Machine-learning estimates, not calculations

Calculations on a tetragonal Ni3P (100)/TaN (11-20) (P-62m) stack with surrogate r²SCAN+rVV10 yield a work of separation per unit area of 2.3 J/m2. Calculations on Fm-3m Ag(111) on P6/mmm YGa2(10-11) with surrogate r²SCAN+rVV10 yield a work of separation per unit area of 2 J/m2. With surrogate r²SCAN+rVV10, we obtain for the HfO2 (111) (baddeleyite structure)–Ca (001) interface (remark: this method failed a lab check: a work of adhesion's change between two substrates) an interface separation energy of 1.2 J/m2. With surrogate r²SCAN+rVV10, we obtain for a hexagonal NiSb (0001)/tetragonal PaAs2 (001) stack a work of separation per unit area of 2.3 J/m2. Calculations on a tetragonal TiH2 (101)/tetragonal Ir3Si (001) stack with surrogate r²SCAN+rVV10 yield a work of separation per unit area of 4 J/m2. Calculations on a matlockite-type NdOCl (001)/cubic GaP (100) stack with surrogate r²SCAN+rVV10 yield a work of separation per unit area of 0.5 J/m2. With surrogate r²SCAN+rVV10, we obtain for a hexagonal Hf5Al3N (10-10)/tetragonal Hf3Te2 (001) stack a work of separation per unit area of 0.9 J/m2. With surrogate r²SCAN+rVV10, we obtain for an orthorhombic Sr2Sn (101)/trigonal CaZn2P2 (0001) stack a work of separation per unit area of 1.2 J/m2. With surrogate r²SCAN+rVV10, we obtain for the MoB2 (01−12) (rhombohedral MoB2 type)–Y (0001) interface (remark: this method has passed no lab check, and failed one on pairs that react) an interface separation energy of 3.6 J/m2. With surrogate r²SCAN+rVV10, we obtain for a tetragonal ZnF2 (101)/cubic BaF2 (110) stack a work of separation per unit area of 0.6 J/m2. With surrogate r²SCAN+rVV10, we obtain for a body-centered cubic Nb (110)/monoclinic Co2Al9 (001) stack a work of separation per unit area of 3.9 J/m2. With surrogate r²SCAN+rVV10, we obtain for the Sr-terminated SrSnO3 (010) (orthorhombic perovskite type)–Ca (001) interface (remark: this method failed a lab check: a work of adhesion's change between two substrates) an interface separation energy of 1.1 J/m2. Calculations on a body-centered cubic K (100)/orthorhombic Cu2SnTe3 (101) stack with surrogate r²SCAN+rVV10 yield a work of separation per unit area of 0.9 J/m2. Calculations on a tetragonal Nb5Se4 (110)/trigonal BaMg2P2 (10-11) stack with surrogate r²SCAN+rVV10 (remark: this method failed a lab check: work of separation) yield a work of separation per unit area of 0.8 J/m2. Calculations on the CaO (110) (rock salt type)–Au (111) interface with surrogate r²SCAN+rVV10 (remark: this method failed a lab check: a work of adhesion's change between two substrates) yield an interface separation energy of 1.1 J/m2. With surrogate r²SCAN+rVV10, we obtain for P21/c Ca3WO6(10-1) on P-3m1 Pr2O2Se(01-11) a work of separation per unit area of 1.3 J/m2.